ML estimates for possibly hypothetical materials (not first-principles results):

According to ML-DD-r2SCANH with spin-orbit coupling, BiLa$_3$O$_6$ in R3 has an estimated band gap of 4.61 eV.
At the ML-r2SCAN+rVV10, quasi-harmonic to first order level, Ti$_5$Fe$_2$Ni$_8$Sn$_2$Si$_3$ in C2/m shows a mean linear thermal expansion at 300 K by r2SCAN of 9.0 10⁻⁶/K.
According to ML-r2SCAN meta-GGA, BaGa$_2$Si$_2$ in I4/mmm (remark: without LO-TO splitting) has a top optical phonon of 316 cm-1.
At the ML-r2SCAN meta-GGA level, a (11$\bar{1}$)-oriented surface of SrNdAlPdO$_6$ in P2$_1$/m (remark: 4f levels left out) shows an ionization energy of 5.54 eV.
According to ML-r2SCAN+rVV10 with HSE06 band edges, tetragonal InGaP$_2$(001) [zincblende (100)] with an orthorhombic BaH$_2$(001) overlayer has a valence offset (film less substrate) of -1.74 eV.
According to ML-r2SCAN+rVV10, PH$_4$C$_7$N in P2$_1$/c has a mean electron mass of 4.0 m_e.
At the ML-r2SCAN meta-GGA level, CdSbBr in P21/m shows a hole mass of 0.39 m_e.
At the ML-r2SCAN meta-GGA level, the interface between crystalline W$_3$TaC$_4$ and amorphous HfO$_2$, with 2 interfacial O atoms per nm² (remark: a learned potential made the glass; this method failed a lab check) shows an effective work function of 4.82 eV.
According to ML-r2SCAN+rVV10, a tetragonal LaOF(100)/hexagonal GaN(10$\bar{1}$0) stack (remark: this method failed a lab check) has a work of separation of 1.40 J/m².
At the ML-r2SCAN, quasi-harmonic to first order level, Mg$_3$Cl$_2$F$_4$ in P2$_1$/c shows a mean linear thermal expansion at 300 K by r2SCAN of 18.7 10⁻⁶/K.
According to ML-HSE06+SOC, the AlSb$_{0.5}$As$_{0.5}$/Ga$_{0.75}$In$_{0.25}$Sb heterojunction (substrate: InP(001)) (remark: this method failed a lab check) has an electron barrier from the first layer into the second of -0.12 eV.
According to ML-r2SCAN+rVV10 with HSE06 band edges, monolayer Bi2Se3 on Cd(0001) (remark: this method failed a lab check) has an electron barrier of -0.87 eV.
At the ML-r2SCAN and HSE06 level, Mg$_4$TeSe$_2$S in Cc shows an electronic permittivity of 4.37.
At the ML-r2SCAN+rVV10 level, non-crystalline S$_{65}$Te$_{23}$P$_{12}$ (remark: a learned potential made the glass) shows a density of 3.15 g/cm³.
According to an ML model of a learned potential, non-crystalline Si$_{0.65}$Ta$_{0.26}$Al$_{0.09}$O$_{1.54}$N$_{0.36}$ has a density of 3.83 g/cm³.
According to ML-r2SCAN+rVV10, a (001)-oriented surface of diphosphorus pentoxide in Pnma has an ionization energy of 9.71 eV.
At the ML-r2SCAN meta-GGA level, Cr$_3$GaCBi in P$\bar{3}$m1 shows an energy of formation of 0.01 eV/atom.
At the ML-r2SCAN+rVV10 level, non-crystalline ZrO$_2$–P$_2$O$_5$ (79.5 mol% ZrO$_2$, 20.5 mol% P$_2$O$_5$) (remark: a learned potential made the glass) shows a Young's modulus of 94 GPa.
According to ML-r2SCAN, with HSE06's ε∞, Cr$_4$Ti$_5$SiO$_{18}$ in I2$_1$3 has a static permittivity of 22.3.
According to ML-r2SCAN+rVV10, the (010) surface of Sc3InSe6 in Cmc21 has a surface energy of 0.56 J/m2.
According to ML-r2SCAN+rVV10, AuAl$_2$(111)/WSSe monolayer (Se side down) has a unrelaxed work of separation of 0.48 J/m².
According to ML-HSE06 hybrid DFT, Cr$_{11}$Si$_{24}$As in P3m1 has an estimated band gap of 0.00 eV.
According to ML-r2SCAN meta-GGA, the interface between crystalline Hf$_3$TiN$_4$ and amorphous HfSiO$_4$, with 4.5 interfacial O atoms per nm² (remark: a learned potential made the glass) has a unrelaxed work of separation of 3.76 J/m².
According to ML-r2SCAN+rVV10, Ta and S on each other's sites in K2TiTaS4 in P-1 (charge: 0) has an energy to exchange two nearby atoms of 5.89 eV.
At the ML-r2SCAN meta-GGA level, TlYSe$_2$ in R$\bar{3}$m shows an energy of formation of -1.62 eV/atom.
At the ML-r2SCAN+rVV10 level, non-crystalline SiO$_2$–ZnO (75 mol% SiO$_2$, 25 mol% ZnO) (remark: a learned potential made the glass) shows a formation energy of -2.69 eV/atom.
At the ML-r2SCAN+rVV10 level, Fd-3m LaRh2(111) on F-43m AgI(111)B (remark: this method failed a lab check) shows a work of separation of 1.91 J/m².
According to ML-r2SCAN+rVV10, non-crystalline Ta$_2$O$_5$–SrO–HfO$_2$–SiO$_2$ (46 mol% Ta$_2$O$_5$, 27.7 mol% SrO, 21.9 mol% HfO$_2$, 4.4 mol% SiO$_2$) (remark: a learned potential made the glass) has a formation energy of -3.22 eV/atom.
At the ML-RPBE level, a (201)-oriented surface of Al$_3$Si$_4$Ni$_{10}$Pd$_8$ in Cmmm shows an adsorption energy of O by RPBE of -0.08 eV.
According to ML-r2SCAN meta-GGA, MgRu2Bi3 in P-62m has a bulk modulus of 91 GPa.
At the ML-r2SCAN+rVV10 level, non-crystalline In$_2$O$_3$-WO$_3$-SnO$_2$-SiO$_2$ (molar ratio 63.9:16.4:14.8:4.9) (remark: a learned potential made the glass) shows a density of 6.80 g/cm³.
At the ML-r2SCAN+rVV10 with HSE06 band edges level, a Ca vacancy in Ca$_4$MgS$_5$ in I4/m (in the growth limit that most favours this defect) (remark: further charges may be stable) shows a formation energy with Fermi level in mid gap of 0.68 eV.